Estimates for ideal, clean interfaces

bcc tantalum (100) grown on orthorhombic red lead (100); ML-r2SCAN+rVV10 (remark: this method failed a lab check: work of separation); interfacial work of separation: 4.29 J/m2